formula & space group & functional & average interband ε₂ between 800 and 2500 nm \\
\hline
hexagonal Nd$_{2}$Mg$_{2}$Co$_{2}$Pt$_{3}$W & P$\bar{6}$2m & ML-r²SCAN & 41.4 \\